Surrogate-model predictions

At the ML-estimated r2SCAN+rVV10 level, Pnnm NiSb2(010) on Pna21 ZnSiN2(100) (remark: this method failed a lab check: work of separation) shows an ideal work of separation of 1.11 J/m^2.
At the ML-estimated r2SCAN+rVV10 level, Fd-3m Fe3O4(100) on P6/mmm LaGa2(10-12) shows an ideal work of separation of 1.84 J/m^2.
At the ML-estimated r2SCAN+rVV10 level, rhombohedral TlSbTe2 (0001)/orthorhombic YCuS2 (001) shows an ideal work of separation of 0.35 J/m^2.
According to ML-estimated r2SCAN+rVV10, Fm-3m Au(110) on R-3m PtCoO2(0001) has an ideal work of separation of 3.7 J/m^2.
At the ML-estimated r2SCAN+rVV10 level, cubic Pt (110)/cubic IrP3 (110) (remark: this method failed a lab check: work of separation) shows an ideal work of separation of 4.35 J/m^2.
At the ML-estimated r2SCAN+rVV10 level, Cmcm NbB(001) on F-43m BeSe(110) (remark: this method failed a lab check: work of separation) shows an ideal work of separation of 1.34 J/m^2.
According to ML-estimated r2SCAN+rVV10, Ce(111) on YF3(111) (β-YF3 structure) (remark: this method failed a lab check: a work of adhesion's change between two substrates) has an ideal work of separation of 1.09 J/m^2.
At the ML-estimated r2SCAN+rVV10 level, orthorhombic LaAsTe (100)/hexagonal ZnO (10-10) shows an ideal work of separation of 1.16 J/m^2.
At the ML-estimated r2SCAN+rVV10 level, I4/mmm Mn2Au(001) on R-3m La2GeI2(0001) (remark: this method failed a lab check: work of separation) shows an ideal work of separation of 0.42 J/m^2.
At the ML-estimated r2SCAN+rVV10 level, P-62m TaN(10-10) on F-43m ZnSe(110) (remark: this method failed a lab check: work of separation) shows an ideal work of separation of 1.65 J/m^2.
According to ML-estimated r2SCAN+rVV10, tetragonal NbPd3 (112)/hexagonal Ti2AlN (10-10) has an ideal work of separation of 2.39 J/m^2.
According to ML-estimated r2SCAN+rVV10, F-43m CdS(100) on I-42m Cu2HgSiTe4(001) has an ideal work of separation of 1.06 J/m^2.
At the ML-estimated r2SCAN+rVV10 level, P63/m Nb3Se4(10-10) on P63/mmc PtSn(10-10) shows an ideal work of separation of 1.34 J/m^2.
According to ML-estimated r2SCAN+rVV10, orthorhombic Pb3O4 (100)/cubic HgF2 (111) has an ideal work of separation of 0.81 J/m^2.
At the ML-estimated r2SCAN+rVV10 level, Pm-3m HfIr3(111) on R-3c Zr3O(0001) shows an ideal work of separation of 5.4 J/m^2.
At the ML-estimated r2SCAN+rVV10 level, cubic Ti3AlN (100)/cubic BaSe (100) (remark: this method failed a lab check: work of separation) shows an ideal work of separation of 0.79 J/m^2.